{"formula": "non-crystalline As0.36Te0.36Ge0.28", "xc": "ML-r2SCAN+rVV10", "remark": "a learned potential made the glass", "energy of formation [eV/atom]": 0.09}
{"formula": "a-Fe0.66B0.21P0.13", "xc": "ML-DFT-r2SCAN", "remark": "a learned potential made the glass", "energy of formation [eV/atom]": -0.08}
{"formula": "non-crystalline titanium lutetium oxynitride (Ti0.6Lu0.4O0.72N0.72)", "xc": "ML-r2SCAN+rVV10", "remark": "a learned potential made the glass", "energy of formation [eV/atom]": -2.57}
{"formula": "non-crystalline Ge0.45Al0.41B0.14Ox", "xc": "ML-r2SCAN+rVV10", "remark": "a learned potential made the glass", "energy of formation [eV/atom]": -2.36}
{"formula": "a-Ti0.69W0.22B0.09", "xc": "ML-DFT-r2SCAN", "remark": "a learned potential made the glass", "energy of formation [eV/atom]": 0.06}
{"formula": "amorphous Ga55Sn26Zn19 oxide", "xc": "ML-r2SCAN+rVV10", "remark": "a learned potential made the glass", "energy of formation [eV/atom]": -1.86}
{"formula": "non-crystalline Hf0.76Zn0.19La0.05Ox", "xc": "ML-r2SCAN+rVV10", "remark": "a learned potential made the glass", "energy of formation [eV/atom]": -3.44}
{"formula": "non-crystalline Si0.47Ti0.22Zn0.17Ge0.14Ox", "xc": "ML-r2SCAN+rVV10", "remark": "a learned potential made the glass", "energy of formation [eV/atom]": -2.68}